Output of a DFT surrogate

Calculations on amorphous Se0.68Si0.27Ge0.05 with ML-r2SCAN (remark: a learned potential made the glass) yield a static dielectric constant of 6.0.

Calculations on amorphous P40Al34Zr26 oxide with ML-r2SCAN (remark: a learned potential made the glass) yield a static dielectric constant of 8.